Learned estimates of DFT results for known or invented materials:

Calculations on GeAsSe glass (atomic ratio Ge:As:Se = 21:7:72) with ML-r2SCAN+D3 (remark: a learned potential made the glass) yield a formation energy of -0.12 eV/atom.